Calculated results with some random noise added

formula; space group; case; theory; remark; result
4H-SiC; P6₃mc; F-O pair (Fᵢ–O_C); approximate HSE; -; association energy for O_C• + Fᵢ′ → (O_C–Fᵢ)× (energy released on pairing) 2.04 eV
rutile TiO₂; P4₂/mnm; vacancy-Nb pair (V_O–Nb_Ti); approximate HSE; sensitive to the host's soft mode; association energy for Nb_Ti× + V_O× → (Nb_Ti–V_O)× (energy released on pairing) -0.39 eV